Surrogate-model predictions

[ML-predicted hybrid DFT (HSE06)] ordered Hf0.5Zr0.5O2 (Pc, #7), Ar_i diffusion, ordered ferroelectric, neutral: migration barrier = 1.51 eV
[ML-predicted hybrid DFT (HSE06)] bixbyite In2O3 (Ia-3), W on In's site next to a vacancy of O: binding energy of the complex (positive if bound) for neutral pair from neutral constituents = 0.15 eV
[ML-DFT (r2SCAN)] InGaZnO4 (P2/m, #10), Ca_i diffusion, ordered crystalline, +2 charge state: migration barrier = 1.08 eV
[ML-hybrid DFT (HSE06)] monoclinic ZrO2, H_i–In_Zr: binding energy of the complex (positive if bound) for In_Zr^1- + H_i^1- → (In_Zr-H_i)^2- = -0.08 eV
[estimated hybrid DFT (HSE06)] wurtzite GaN (P63mc), Mn on Ga's site next to Ti on Ga's site: binding energy of the complex (positive if bound) for Mn_Ga^1+ + Ti_Ga^1+ → (Mn_Ga-Ti_Ga)^2+ = -0.28 eV
[ML-estimated hybrid DFT (HSE06)] rutile GeO2 (P4_2/mnm, #136), Sr_Ge–Sc_Ge (remark: shallow levels aren't counted): ε(2+/1+) − E_v = 0.03 eV
[ML-estimated hybrid DFT (HSE06)] GaAs (F-43m, #216), Hf_i diffusion, zinc-blende, +1 charge state: migration barrier = 2.1 eV
[ML-DFT (r2SCAN)] InP (F-43m, #216), H_i diffusion, zinc-blende, -1 charge state: migration barrier = 1.11 eV
[surrogate hybrid DFT (HSE06)] alpha-Ge, P_Ge–O_Ge: binding energy of the complex (positive if bound) for O_Ge^2- + P_Ge^1+ → (O_Ge-P_Ge)^1- = 1.41 eV
[surrogate hybrid DFT (HSE06)] cubic diamond (C), Re_C–O_C: binding energy of the complex (positive if bound) for O_C^0 + Re_C^2+ → (O_C-Re_C)^2+ = 4.2 eV
[ML-DFT (r2SCAN)] SiC (F-43m, #216), P_i diffusion, 3C, +5 charge state: migration barrier = 4.04 eV
[estimated hybrid DFT (HSE06)] beta-Si3N4, Ga_Si–As_Si: binding energy of the complex (positive if bound) for As_Si^1+ + Ga_Si^1- → (As_Si-Ga_Si)^0 = 0.69 eV
[ML-predicted hybrid DFT (HSE06)] HfO2 (Pca2_1, #29), Lu_Hf–B_Hf: binding energy of the complex (positive if bound) for B_Hf^1+ + Lu_Hf^1- → (B_Hf-Lu_Hf)^0 = 1.07 eV
[ML-hybrid DFT (HSE06)] HfSiO4 (I4_1/amd, #141), C_O–Al_Si: binding energy of the complex (positive if bound) for Al_Si^1- + C_O^4+ → (Al_Si-C_O)^3+ = 2.57 eV
[surrogate hybrid DFT (HSE06)] 2H-MoS2 (P6_3/mmc, #194), V_S–Sr_Mo: binding energy of the complex (positive if bound) for Sr_Mo^1- + V_S^0 → (Sr_Mo-V_S)^1- = 1.31 eV
[ML-predicted hybrid DFT (HSE06)] zinc blende CdTe, In_Cd–Al_Cd: binding energy of the complex (positive if bound) for Al_Cd^1+ + In_Cd^1+ → (Al_Cd-In_Cd)^2+ = -0.21 eV